Learned estimates of DFT results (not simulated directly)

With ML-r2SCAN, we obtain for AgAlRh2Sc4 (R-3m) an interband ε2 (1.5 eV) of 8.3.

Calculations on Ce2Mn3Pd12Ru15 (P-6m2) with ML-r2SCAN yield an interband ε2 (1.5 eV) of 45.8.

With ML-r2SCAN, we obtain for Ge2H9Na5Ni4 (Imma) an interband ε2 (1.5 eV) of 6.5.

With ML-r2SCAN, we obtain for Ce8Mg2Ru (P4/mmm) an interband ε2 (1.5 eV) of 32.5.

With ML-r2SCAN+rVV10, we obtain for Co2YBi3 (P-3m1) an interband ε2 (1.5 eV) of 22.2.

With ML-r2SCAN, we obtain for AuIn4PtY2 (I4/mmm) an interband ε2 (1.5 eV) of 31.0.

With ML-r2SCAN, we obtain for Co2LaTiZn (I-4m2) an interband ε2 (1.5 eV) of 31.6.

With ML-r2SCAN, we obtain for La3Mn2 (P4/mmm) an interband ε2 (1.5 eV) of 29.7.

Calculations on GaGeNa (P4/nmm) with ML-r2SCAN yield an interband ε2 (1.5 eV) of 6.20.

With ML-r2SCAN, we obtain for As3Ca2Rh4Te (P3m1) an interband ε2 (1.5 eV) of 18.8.

With ML-r2SCAN, we obtain for Al4Pd2Sc (Pnma) an interband ε2 (1.5 eV) of 20.3.

Calculations on CS2Sc4Se (P2/m) with ML-r2SCAN+rVV10 yield an interband ε2 (1.5 eV) of 5.09.

Calculations on Ba2BiPPd6 (R-3m) with ML-r2SCAN yield an interband ε2 (1.5 eV) of 14.8.

With ML-r2SCAN, we obtain for Mo3Sc4 (Cmme) an interband ε2 (1.5 eV) of 27.7.

With ML-r2SCAN, we obtain for BaCuZnGe2 (I-4m2) an interband ε2 (1.5 eV) of 12.9.

With ML-r2SCAN, we obtain for Ru7Si8 (P-6m2) an interband ε2 (1.5 eV) of 15.1.

Calculations on Pd12Sr3Ta (P4/mmm) with ML-r2SCAN yield an interband ε2 (1.5 eV) of 25.0.

Calculations on CuIr2Rh2 (P-3m1) with ML-r2SCAN yield an interband ε2 (1.5 eV) of 41.8.

Calculations on Ca2Ga7In5MgNi3 (P4mm) with ML-r2SCAN yield an interband ε2 (1.5 eV) of 27.1.

Calculations on Ag7Au8Nb7Pd16Sc (R3m) with ML-r2SCAN yield an interband ε2 (1.5 eV) of 29.6.

Calculations on Au3BiNi3Pt (P-6m2) with ML-r2SCAN yield an interband ε2 (1.5 eV) of 27.7.

Calculations on Al4FeGa4IrNi2 (P4/mcc) with ML-r2SCAN yield an interband ε2 (1.5 eV) of 24.2.

Calculations on C3Hf2Zr (P-3m1) with ML-r2SCAN yield an interband ε2 (1.5 eV) of 17.4.

With ML-r2SCAN, we obtain for Ba2GePt6Ti (C2/m) an interband ε2 (1.5 eV) of 22.8.

With ML-r2SCAN, we obtain for NiRh3Y4 (Pmmm) an interband ε2 (1.5 eV) of 13.5.

Calculations on BiPdPtRh (P4/nmm) with ML-r2SCAN yield an interband ε2 (1.5 eV) of 29.6.

Calculations on GaMo4W (F-43m) with ML-r2SCAN yield an interband ε2 (1.5 eV) of 36.8.

Calculations on In5Co2Pd5 (P-31m) with ML-r2SCAN yield an interband ε2 (1.5 eV) of 20.1.

Calculations on MgZr5Ru6 (I-4m2) with ML-r2SCAN yield an interband ε2 (1.5 eV) of 25.4.

With ML-r2SCAN, we obtain for AuFeInNi (P6_3mc) an interband ε2 (1.5 eV) of 20.0.

Calculations on CaGaV4 (Cmc2_1) with ML-r2SCAN yield an interband ε2 (1.5 eV) of 26.9.

With ML-r2SCAN, we obtain for Si4V7 (C2/m) an interband ε2 (1.5 eV) of 30.1.